{"compound": "Al3Ru", "space_group": "Pm-3n", "method": "ML-r²SCAN", "reflectivity (550 nm) [%]": 44.6}
{"compound": "BaIr2Zn2U", "space_group": "P4/mmm", "method": "ML-r²SCAN", "reflectivity (550 nm) [%]": 48.5}
{"compound": "Ba3RuRh2Pt3", "space_group": "P-62m", "method": "ML-r²SCAN", "reflectivity (550 nm) [%]": 50.5}
{"compound": "HfFe2C", "space_group": "P6_3/mmc", "method": "ML-r²SCAN", "reflectivity (550 nm) [%]": 50.5}
{"compound": "Nb8Al2Fe3Mo3", "space_group": "P3m1", "method": "ML-r²SCAN", "reflectivity (550 nm) [%]": 58.5}
{"compound": "Sr2PtAuIn4", "space_group": "Amm2", "method": "ML-r²SCAN", "reflectivity (550 nm) [%]": 54.0}
{"compound": "Ba2Pt6ZnSb", "space_group": "C2/m", "method": "ML-r²SCAN", "reflectivity (550 nm) [%]": 52.4}
{"compound": "Zr40Zn9Bi12S3", "space_group": "P4mm", "method": "ML-r²SCAN", "reflectivity (550 nm) [%]": 51.1}
{"compound": "Ba2Pt4Zn3Sc", "space_group": "P-4m2", "method": "ML-r²SCAN", "reflectivity (550 nm) [%]": 49.1}
{"compound": "La3Ag2Si4", "space_group": "C2/m", "method": "ML-r²SCAN", "reflectivity (550 nm) [%]": 44.9}
{"compound": "YTiCu2Si", "space_group": "I-4m2", "method": "ML-r²SCAN", "reflectivity (550 nm) [%]": 51.3}
{"compound": "Ba2La2AsPPt12", "space_group": "Aea2", "method": "ML-r²SCAN", "reflectivity (550 nm) [%]": 53.5}